Rough figures, taken from calculations and perturbed at random.

The lowest energy found relative to the nearest pair (charge +1, 3.92 Å apart) obtained with approximate DFT (r2SCAN) for the (F_{O}–Ti_{Hf}) defect complex in m-hafnium oxide is about 0.25 eV.
What does approximate r2SCAN+rVV10 with HSE06 band edges give for the hole barrier of Cmcm ScGe2(010) on Cmc21 SrBi2Ta2O9(100) (remark: this method failed a lab check: a barrier's change between two metals on one substrate)? 3.16 eV.
At the approximate HSE06+SOC level, the segregation energy from the bulk for a-Ti0.50(Si,Ge)0.50/Si0.5Ge0.5 (contact sample 22, dopant: P on Ge, plane 4, site 3, NN: 2 Ge, 2 Si) is -0.48 eV.
In this work, the shift of the electron barrier for As for Ge in the film (site 3, with 1 Ti and 3 Si as neighbours) at a contact of amorphous Ti0.50(Si,Ge)0.50 on Si0.5Ge0.5, sample 7 at the approximate r2SCAN (VASP, relaxed) level is 0.00 eV.
Note on CH/MoTeS bilayer (remark: unreliable, as it has next to no gap; this method failed a lab check: barrier for holes): hole barrier from the lower sheet into the upper with approximate r2SCAN+rVV10 with HSE06 band edges is about -1.24 eV.
